Surrogate-model predictions

{"formula": "face-centered cubic Al (111)/high-temperature BaGeO3 (001) interface", "xc": "ML-estimated r²SCAN+rVV10", "remark": "this method failed a lab check: work of separation", "work per unit area to separate the interface into two free surfaces [J m⁻²]": 0.94}
{"formula": "hexagonal Hf3Al3C5 (0001)/tetragonal LuPO4 (110) interface", "xc": "ML-estimated r²SCAN+rVV10", "remark": "this method failed a lab check: work of separation", "work per unit area to separate the interface into two free surfaces [J m⁻²]": 1.79}
{"formula": "rhombohedral KNdS2 (10-11)/cubic BaF2 (111) interface", "xc": "ML-estimated r²SCAN+rVV10", "work per unit area to separate the interface into two free surfaces [J m⁻²]": 0.48}
{"formula": "orthorhombic KO (010)/cubic CaS (100) interface", "xc": "ML-estimated r²SCAN+rVV10", "work per unit area to separate the interface into two free surfaces [J m⁻²]": 0.49}